Approximate values from a learned model for real and hypothetical materials (not simulated directly).

Formula & Symmetry & Case & Method & Remark & Result \\
\hline
anti-Ruddlesden–Popper Ca$_{4}$Bi$_{2}$O(001)/orthorhombic Ag$_{2}$GeS$_{3}$(100) junction & - & - & ML-r2SCAN+rVV10 with HSE06 band edges & - & valence-band offset (Ca$_{4}$Bi$_{2}$O minus Ag$_{2}$GeS$_{3}$) 1.81 eV \\
tetragonal Sc$_{3}$In$_{7}$S$_{15}$ & P$\bar{4}$2$_{1}$c & - & ML-r2SCAN and r2SCAN+rVV10 & - & static relative permittivity 16.2 \\
tetragonal Ra$_{3}$MgTe$_{4}$ & P4/mmm & - & ML-r²SCAN & - & r2SCAN electronic dielectric constant 5.73 \\
tetragonal KLiHgS$_{2}$ & I$\bar{4}$m2 & - & ML-r²SCAN & - & shear modulus 15.6 GPa \\
Bi2NbSi2 & Ibam & (130) surface & ML-r2SCAN+rVV10 & - & surface energy 0.55 J/m^2 \\
Sc$_{3}$RuC$_{4}$–GaAs(001) interface & - & - & ML-r2SCAN with HSE06 band edges & this method failed a lab check & φ$_{Bn}$ 0.34 eV \\
crystalline W3AlN4 on amorphous Al2O3 with 7 O/nm² between them & - & - & ML-r²SCAN & a learned potential made the glass; this method failed a lab check & eWF 5.20 eV \\
MgAg2Ga3 & Immm & (013) surface & ML-r²SCAN & - & WF 4.13 eV \\
SrCu2GeS4 & P3121 & Ni on Cu's site, in the growth that favours it most & ML-r2SCAN with HSE06 band edges & further charges may be stable & energy of defect formation with the Fermi level at the gap centre 0.62 eV \\
Ir4ZnAl3 & R-3m & - & ML-HSE & - & predicted energy band gap 0.00 eV \\
Y16Co7NiSe32 & P-1 & (100) surface, from the bulk band edges & ML-HSE & - & E$_{vac}$ − E$_{VBM}$ 5.53 eV \\
hexagonal Rb$_{3}$ZnBr$_{5}$ & P6mm & - & ML-r2SCAN+rVV10 & - & predicted energy band gap 4.09 eV \\
NaBi3S5 & C2/m & S and Na on each other's sites, charge: 0 & ML-r2SCAN+rVV10 & - & defect formation energy E$_{form}$ of a closely spaced antisite pair 2.48 eV \\
orthorhombic Cu$_{2}$BeSiSe$_{4}$(010) surface & Pmn2$_{1}$ & from the bulk band edges & ML-r²SCAN & - & E$_{vac}$ − E$_{VBM}$ 4.79 eV \\
monoclinic Be$_{2}$Sn$_{2}$SF$_{12}$(010) surface & P2$_{1}$/c & from the bulk band edges & ML-r²SCAN & - & E$_{vac}$ − E$_{VBM}$ 7.80 eV \\
orthorhombic Cs$_{3}$K$_{3}$Hf$_{2}$Sn$_{3}$Ge$_{8}$Bi$_{13}$ & Pbcm & Bi–Sn exchange defect, charge: 0 & ML-r2SCAN+rVV10 & - & defect formation energy E$_{form}$ of a closely spaced antisite pair 0.07 eV \\
amorphous Zn22Sb11Te67 & - & - & ML-r2SCAN+rVV10 & a learned potential made the glass & mass density 5.63 g/cm^3 \\
nitrogen in nickel at 600 K & - & - & ML-r²SCAN & - & grain-boundary segregation free energy ΔG$_{seg}$ -0.85 eV \\
MgS$_{1-x}$Se$_{x}$ (x = 0.125)/In$_{x}$Ga$_{1-x}$P (x = 0.5) heterojunction on a (001) InP substrate & - & - & ML-HSE06 + SOC & this method failed a lab check & valence-band offset (MgS$_{0.875}$Se$_{0.125}$ minus In$_{0.5}$Ga$_{0.5}$P) -1.76 eV \\
Cd0.125Zn0.875O/In0.125Al0.125Ga0.75N on GaN(10−10) & - & - & ML-HSE06 + SOC & this method failed a lab check & conduction-band offset (In$_{0.125}$Al$_{0.125}$Ga$_{0.75}$N minus Cd$_{0.125}$Zn$_{0.875}$O) 0.44 eV \\
Ru₂Si(010) grown on Cu₂ZnGeS₄(001) & - & - & ML-r2SCAN+rVV10 & this method failed a lab check & work of separation 1.52 J/m^2 \\
triclinic SrSb$_{2}$F$_{12}$ & P$\bar{1}$ & - & ML-r2SCAN+rVV10 & without LO-TO splitting & highest-frequency Γ mode without LO–TO splitting 681 cm-1 \\
tetragonal ZrTaC$_{2}$(110) surface & P4/mmm & - & an ML model of the study of adsorption in HSE06+D4 (starting from r2SCAN's structures) & - & E$_{ads}$(H) from HSE06+D4 -0.03 eV \\
monoclinic Cu$_{2}$ZnGeO$_{2}$S$_{2}$(001) surface & P2 & - & ML-r2SCAN+rVV10 & - & surface energy 0.62 J/m^2 \\